ML-HSE06 gives CuTcO4 (I41/a) a predicted electronic band gap of 1.36 eV.
ML-HSE06 predicts that NaLiV2Mo2O12 (Cm) has a high-frequency dielectric constant ε_∞ of 4.20.
ML-r2SCAN+rVV10 gives C10H12FeZr6O2PdSn4 (P-1) an effective mass of electrons of 1.99 m₀.
ML-r2SCAN+rVV10 gives glassy Na–Te (31 at.% Na and 69 at.% Te) (remark: a learned potential made the glass) a ΔE_f of -0.26 eV atom⁻¹.
an ML model of the study of a defect (r2SCAN, against HSE06's band edges, with one trapped carrier's self-interaction removed) predicts that palladium replacing oxygen in NiNbVO6 (C2/m) (remark: further charges may be stable) has a defect formation energy for a midgap Fermi level, minimized over the allowed atomic chemical potentials of 2.22 eV.
ML-r²SCAN gives Bi(OH)Te·2H2O (Cm) a formation energy per atom of -0.89 eV atom⁻¹.
ML-r2SCAN+rVV10 with HSE06 band edges predicts that a cubic FeNi3 (111)/ZnSe (100) [Fm-3m] Schottky contact (remark: this method failed a lab check) has a barrier height Φ_Bn of -0.31 eV.
ML-r2SCAN+U predicts that Rb2Ca9Fe6O17 (Pc) has a m_h* of 18.0 m₀.
ML-r2SCAN+rVV10 with HSE06 band edges gives monolayer SnS2 on CuZn(110) (remark: this method failed a lab check) a barrier height Φ_Bn of 0.66 eV.
ML-r²SCAN gives LaRh3As (I4mm) a shear modulus of elasticity of 46.2 GPa.
ML-r2SCAN+rVV10 predicts that C10H6N2S2 (C2/c) has a formation energy per atom of 0.10 eV atom⁻¹.
ML-r²SCAN gives ZrGeO3 (R3c) a shear modulus of elasticity of 27.3 GPa.
ML-r²SCAN gives Nb3In3AlGe2 (P-62m) a free-carrier plasma frequency of 2.54 eV.
an ML model of a dielectric-dependent hybrid + SOC predicts that SrSn0.75Ge0.25O3/NaNbO3 on SrGeO3(001) (remark: this method failed a lab check) has a VBM of SrSn0.75Ge0.25O3 relative to NaNbO3 of -0.24 eV.
ML-r2SCAN with HSE06 band edges predicts that PdAs2 on Si(111) (remark: this method failed a lab check) has a barrier height Φ_Bn of 0.62 eV.
ML-r2SCAN+rVV10 gives RbVPoSe5 (P-1) an effective mass of electrons of 1.54 m₀.
ML-r2SCAN+rVV10 with HSE06 band edges gives Fm-3m HfC(100) on R-3m Bi2Te3(0001) (remark: this method failed a lab check) a barrier height Φ_Bn of -0.74 eV.
ML-HSE06 gives amorphous Sb52Al46Ti2 oxynitride with 6% N (remark: a learned potential made the glass) a predicted band gap including tail states of 3.50 eV.
ML-r2SCAN with HSE06 band edges predicts that lithium replacing gallium in InGaN2 (I-42d) (remark: further charges may be stable) has a (1+/0) defect level above the top of the valence band of 0.42 eV.
ML-r2SCAN+rVV10 predicts that rhombohedral RbErS2 (10-14) on a rhombohedral ZnGeO3 (0001) substrate (remark: this method failed a lab check) has a work of separation (WoS) of 1.02 J m-2.
ML-HSE06 + SOC gives the AlAs1−xSbx (x = 0.4375)/In0.375Al0.1875Ga0.4375Sb heterojunction on a (001) GaSb substrate (remark: this method failed a lab check) a CBM of In0.375Al0.1875Ga0.4375Sb relative to AlAs0.5625Sb0.4375 of 0.05 eV.
ML-HSE06 gives the (111) face of strontium yttrate (Fd-3m) (from the bulk band edges) an ionization energy of 3.35 eV.
ML-r²SCAN predicts that K2PaTaO6 (P4mm) has an effective mass of electrons of 16.3 m₀.
ML-r²SCAN predicts that an AlRe electrode on a-HfSiO4 (remark: a learned potential made the glass; this method failed a lab check) has an eWF of 4.04 eV.